ML-DFT (r2SCAN) gives a stack with a mixed oxide of sodium (75%) and vanadium (25%) between amorphous SiO2 and amorphous HfO2 (remark: a learned potential made the glass; this method failed a lab check; the HfO2 is largely crystalline) a threshold voltage shift ΔV_th of -1.340 V.
ML-r2SCAN with HSE06 band edges gives an YB12/CdZnTe2 (001) Schottky junction (remark: this method failed a lab check) a Φ_Bn of 0.60 eV.